{"formula": "NaSbO3/NaTa0.5Sb0.5O3 on LSAT(001)", "xc": "an ML model of a dielectric-dependent hybrid with spin–orbit coupling", "remark": "this method failed a lab check", "ΔE_v (NaSbO3 relative to NaTa0.5Sb0.5O3) [eV]": -0.1}
{"formula": "junction between Ba0.5Sr0.5Sn0.5Ti0.5O3 and Ba0.5Pb0.5HfO3, pseudomorphic on KNbO3(001)", "xc": "an ML model of a dielectric-dependent hybrid with spin–orbit coupling", "remark": "this method failed a lab check", "ΔE_v (Ba0.5Sr0.5Sn0.5Ti0.5O3 relative to Ba0.5Pb0.5HfO3) [eV]": -0.8}
{"formula": "junction between K0.5Na0.5TaO3 and YScO3, pseudomorphic on SrZrO3(001)", "xc": "an ML model of a dielectric-dependent hybrid with spin–orbit coupling", "remark": "this method failed a lab check", "ΔE_v (K0.5Na0.5TaO3 relative to YScO3) [eV]": 0.1}
{"formula": "junction between PbZr0.75Sn0.25O3 and PbZr0.5Sn0.5O3, pseudomorphic on SrSnO3(001)", "xc": "an ML model of a dielectric-dependent hybrid with spin–orbit coupling", "remark": "this method failed a lab check", "ΔE_v (PbZr0.75Sn0.25O3 relative to PbZr0.5Sn0.5O3) [eV]": 0.1}
{"formula": "junction between β-AlGaO3 and β-Al0.75In0.5Ga0.75O3, pseudomorphic on β-Al0.5Ga1.5O3(001)", "xc": "an ML model of a dielectric-dependent hybrid with spin–orbit coupling", "remark": "this method failed a lab check", "ΔE_v (β-AlGaO3 relative to β-Al0.75In0.5Ga0.75O3) [eV]": -0.3}
{"formula": "junction between β-Al1.25In0.5Ga0.25O3 and β-Al1.5Ga0.5O3, pseudomorphic on β-Ga2O3(010)", "xc": "an ML model of a dielectric-dependent hybrid with spin–orbit coupling", "remark": "this method failed a lab check", "ΔE_v (β-Al1.25In0.5Ga0.25O3 relative to β-Al1.5Ga0.5O3) [eV]": 0.0}
{"formula": "Na0.5Ag0.5Ta0.5Nb0.5O3/LaGaO3 on Sr0.5Pb0.5Ti0.75Ge0.25O3(001)", "xc": "an ML model of a dielectric-dependent hybrid with spin–orbit coupling", "remark": "this method failed a lab check", "ΔE_v (Na0.5Ag0.5Ta0.5Nb0.5O3 relative to LaGaO3) [eV]": 0.7}
{"formula": "junction between LaGaO3 and CaSnO3, pseudomorphic on LaAlO3(001)", "xc": "an ML model of a dielectric-dependent hybrid with spin–orbit coupling", "remark": "this method failed a lab check", "ΔE_v (LaGaO3 relative to CaSnO3) [eV]": 0.6}
{"formula": "β-Al1.5Ga0.5O3/β-AlIn0.25Ga0.75O3 on β-Ga2O3(010)", "xc": "an ML model of a dielectric-dependent hybrid with spin–orbit coupling", "remark": "this method failed a lab check", "ΔE_v (β-Al1.5Ga0.5O3 relative to β-AlIn0.25Ga0.75O3) [eV]": 0.0}
{"formula": "junction between Ba0.5Ca0.5Hf0.25Sn0.75O3 and LaAl0.5Sc0.5O3, pseudomorphic on KTa0.75Nb0.25O3(001)", "xc": "an ML model of a dielectric-dependent hybrid with spin–orbit coupling", "remark": "this method failed a lab check", "ΔE_v (Ba0.5Ca0.5Hf0.25Sn0.75O3 relative to LaAl0.5Sc0.5O3) [eV]": -0.7}
{"formula": "junction between PbSn0.5Ti0.5O3 and K0.5Ag0.5Ta0.75Nb0.25O3, pseudomorphic on K0.5Ag0.5TaO3(001)", "xc": "an ML model of a dielectric-dependent hybrid with spin–orbit coupling", "remark": "this method failed a lab check", "ΔE_v (PbSn0.5Ti0.5O3 relative to K0.5Ag0.5Ta0.75Nb0.25O3) [eV]": 0.6}
{"formula": "junction between KNbO3 and SrZr0.25Ti0.75O3, pseudomorphic on KTaO3(001)", "xc": "an ML model of a dielectric-dependent hybrid with spin–orbit coupling", "remark": "this method failed a lab check", "ΔE_v (KNbO3 relative to SrZr0.25Ti0.75O3) [eV]": 0.1}
{"formula": "junction between KTaO3 and CaZrO3, pseudomorphic on Ba0.5Sr0.5Sn0.25Ge0.75O3(001)", "xc": "an ML model of a dielectric-dependent hybrid with spin–orbit coupling", "remark": "this method failed a lab check", "ΔE_v (KTaO3 relative to CaZrO3) [eV]": 0.2}
{"formula": "junction between Y0.5Bi0.5ScO3 and LaAl0.25Sc0.75O3, pseudomorphic on Ba0.5Pb0.5Hf0.5Ti0.5O3(001)", "xc": "an ML model of a dielectric-dependent hybrid with spin–orbit coupling", "remark": "this method failed a lab check", "ΔE_v (Y0.5Bi0.5ScO3 relative to LaAl0.25Sc0.75O3) [eV]": 0.8}
{"formula": "junction between β-Al1.25Ga0.75O3 and β-Al0.25In0.25Ga1.5O3, pseudomorphic on β-AlGaO3(001)", "xc": "an ML model of a dielectric-dependent hybrid with spin–orbit coupling", "remark": "this method failed a lab check", "ΔE_v (β-Al1.25Ga0.75O3 relative to β-Al0.25In0.25Ga1.5O3) [eV]": -0.3}
{"formula": "junction between LaScO3 and K0.5Na0.5Ta0.25Nb0.75O3, pseudomorphic on LaInO3(001)", "xc": "an ML model of a dielectric-dependent hybrid with spin–orbit coupling", "remark": "this method failed a lab check", "ΔE_v (LaScO3 relative to K0.5Na0.5Ta0.25Nb0.75O3) [eV]": -0.3}
{"formula": "junction between SrSn0.25Ti0.75O3 and SrZrO3, pseudomorphic on PbTiO3(001)", "xc": "an ML model of a dielectric-dependent hybrid with spin–orbit coupling", "remark": "this method failed a lab check", "ΔE_v (SrSn0.25Ti0.75O3 relative to SrZrO3) [eV]": 0.5}
{"formula": "junction between Sr0.5Pb0.5HfO3 and LaAl0.25Sc0.75O3, pseudomorphic on BiScO3(001)", "xc": "an ML model of a dielectric-dependent hybrid with spin–orbit coupling", "remark": "this method failed a lab check", "ΔE_v (Sr0.5Pb0.5HfO3 relative to LaAl0.25Sc0.75O3) [eV]": 0.8}
{"formula": "junction between CaHfO3 and Y0.5Bi0.5ScO3, pseudomorphic on BaTiO3(001)", "xc": "an ML model of a dielectric-dependent hybrid with spin–orbit coupling", "remark": "this method failed a lab check", "ΔE_v (CaHfO3 relative to Y0.5Bi0.5ScO3) [eV]": -1.4}
{"formula": "junction between La0.5Y0.5InO3 and La0.5Bi0.5ScO3, pseudomorphic on Sr0.5Pb0.5SnO3(001)", "xc": "an ML model of a dielectric-dependent hybrid with spin–orbit coupling", "remark": "this method failed a lab check", "ΔE_v (La0.5Y0.5InO3 relative to La0.5Bi0.5ScO3) [eV]": -0.5}
{"formula": "KTa0.25Nb0.75O3/CaZr0.75Sn0.25O3 on LSAT(001)", "xc": "an ML model of a dielectric-dependent hybrid with spin–orbit coupling", "remark": "this method failed a lab check", "ΔE_v (KTa0.25Nb0.75O3 relative to CaZr0.75Sn0.25O3) [eV]": 0.3}
{"formula": "junction between Ba0.5Pb0.5TiO3 and SrZr0.75Hf0.25O3, pseudomorphic on PbTiO3(001)", "xc": "an ML model of a dielectric-dependent hybrid with spin–orbit coupling", "remark": "this method failed a lab check", "ΔE_v (Ba0.5Pb0.5TiO3 relative to SrZr0.75Hf0.25O3) [eV]": 1.4}
{"formula": "junction between NaSbO3 and LaGa0.5Sc0.5O3, pseudomorphic on NdGaO3(001)", "xc": "an ML model of a dielectric-dependent hybrid with spin–orbit coupling", "remark": "this method failed a lab check", "ΔE_v (NaSbO3 relative to LaGa0.5Sc0.5O3) [eV]": -0.9}
{"formula": "junction between BaHf0.25Ti0.75O3 and SrZr0.75Hf0.25O3, pseudomorphic on LaScO3(001)", "xc": "an ML model of a dielectric-dependent hybrid with spin–orbit coupling", "remark": "this method failed a lab check", "ΔE_v (BaHf0.25Ti0.75O3 relative to SrZr0.75Hf0.25O3) [eV]": 0.7}
{"formula": "junction between K0.5Ag0.5NbO3 and LaGaO3, pseudomorphic on SrTiO3(001)", "xc": "an ML model of a dielectric-dependent hybrid with spin–orbit coupling", "remark": "this method failed a lab check", "ΔE_v (K0.5Ag0.5NbO3 relative to LaGaO3) [eV]": 0.6}
{"formula": "Ca0.5Pb0.5HfO3/Sr0.5Pb0.5ZrO3 on SrTiO3(001)", "xc": "an ML model of a dielectric-dependent hybrid with spin–orbit coupling", "remark": "this method failed a lab check", "ΔE_v (Ca0.5Pb0.5HfO3 relative to Sr0.5Pb0.5ZrO3) [eV]": 0.1}
{"formula": "junction between β-Al0.25In0.5Ga1.25O3 and β-AlGaO3, pseudomorphic on β-Al1.25Ga0.75O3(001)", "xc": "an ML model of a dielectric-dependent hybrid with spin–orbit coupling", "remark": "this method failed a lab check", "ΔE_v (β-Al0.25In0.5Ga1.25O3 relative to β-AlGaO3) [eV]": 0.4}
{"formula": "junction between PbSnO3 and AgNbO3, pseudomorphic on NdGaO3(001)", "xc": "an ML model of a dielectric-dependent hybrid with spin–orbit coupling", "remark": "this method failed a lab check", "ΔE_v (PbSnO3 relative to AgNbO3) [eV]": -0.3}
{"formula": "junction between Ca0.5Pb0.5Zr0.75Sn0.25O3 and AgNb0.25Sb0.75O3, pseudomorphic on BaZrO3(001)", "xc": "an ML model of a dielectric-dependent hybrid with spin–orbit coupling", "remark": "this method failed a lab check", "ΔE_v (Ca0.5Pb0.5Zr0.75Sn0.25O3 relative to AgNb0.25Sb0.75O3) [eV]": 0.2}
{"formula": "junction between β-Al0.25In0.25Ga1.5O3 and β-Al1.5In0.5O3, pseudomorphic on β-Al0.25Ga1.75O3(−201)", "xc": "an ML model of a dielectric-dependent hybrid with spin–orbit coupling", "remark": "this method failed a lab check", "ΔE_v (β-Al0.25In0.25Ga1.5O3 relative to β-Al1.5In0.5O3) [eV]": 0.2}
{"formula": "Ca0.5Pb0.5HfO3/K0.5Na0.5SbO3 on LaLuO3(001)", "xc": "an ML model of a dielectric-dependent hybrid with spin–orbit coupling", "remark": "this method failed a lab check", "ΔE_v (Ca0.5Pb0.5HfO3 relative to K0.5Na0.5SbO3) [eV]": 1.1}
{"formula": "junction between Ba0.5Sr0.5HfO3 and Sr0.5Ca0.5Hf0.75Sn0.25O3, pseudomorphic on KTa0.5Nb0.5O3(001)", "xc": "an ML model of a dielectric-dependent hybrid with spin–orbit coupling", "remark": "this method failed a lab check", "ΔE_v (Ba0.5Sr0.5HfO3 relative to Sr0.5Ca0.5Hf0.75Sn0.25O3) [eV]": 0.2}